Values estimated by a neural network.

AlAs0.5625P0.4375/Al0.3125Ga0.6875As heterojunction, pseudomorphic on Al0.6875Ga0.3125P(001) by ML-HSE06 + spin-orbit coupling (remark: this method failed a lab check) -> conduction band offset (Al0.3125Ga0.6875As relative to AlAs0.5625P0.4375) 0.5 eV
monoclinic La8CuIn2(10-1) surface (space group C2/m) by ML-r²SCAN -> workfunction 2.9 eV
monoclinic Pd2HfTe3(10-3) surface (space group P21/m) by ML-r²SCAN -> workfunction 5.0 eV
tetragonal TiZr2Ge2(211) surface (space group P4/mbm) by an ML model of the study of adsorption in HSE06 (starting from r2SCAN's structures) -> E_ads of CO (HSE06) -2.8 eV
ML MoSe2 supported on ZrSiS by ML-r2SCAN+rVV10 with HSE06 band edges (remark: this method failed a lab check) -> Schottky barrier to the conduction band 1.1 eV
Nb (110) bonded to TiO2-terminated cubic perovskite-type SrTiO3 (001) by ML-r2SCAN+rVV10 with HSE06 band edges -> Schottky barrier to the conduction band 0.1 eV
amorphous Co44Fe39Ba12P5 by ML-r²SCAN (remark: a learned potential made the glass; the modulus is about 15% above a fully relaxed glass's) -> Young modulus 78 GPa
CdS (0001) contacted by PdSn by ML-r2SCAN with HSE06 band edges (remark: this method failed a lab check) -> Schottky barrier to the conduction band 0.4 eV